Surrogate-model predictions

We ran ML-r2SCAN+rVV10 on a Ni₃Sn₄ (001)/Gd₃BiO₃ (100) stack (remark: this method failed a lab check: work of separation) and found that its work of separation is 1.3 J m⁻².
When a Ti₂N (110)/InP (110) stack is calculated with ML-r2SCAN+rVV10 (remark: this method failed a lab check: work of separation), the work of separation is 3.1 J m⁻².
When a NbAs₂ (001)/Ni (100) stack is calculated with ML-r2SCAN+rVV10, the work of separation is 3.8 J m⁻².
When a LiPd (0001)/PtSn₂ (110) stack is calculated with ML-r2SCAN+rVV10, the work of separation is 2.1 J m⁻².
When Ibam Ba2ZnSb2(110) on P-421m BaS3(101) is calculated with ML-r2SCAN+rVV10, the work of separation is 0.6 J m⁻².
We ran ML-r2SCAN+rVV10 on an YCo₅ (101̄0)/V₃Ge (110) stack and found that its work of separation is 5.2 J m⁻².
We ran ML-r2SCAN+rVV10 on a ZrTe₃ (101̄)/Rb₂PtCl₆ (110) stack (remark: this method failed a lab check: work of separation) and found that its work of separation is 0.2 J m⁻².
When Fm-3m Ac(100) on P63/mmc MnSb(10-10) is calculated with ML-r2SCAN+rVV10, the work of separation is 2 J m⁻².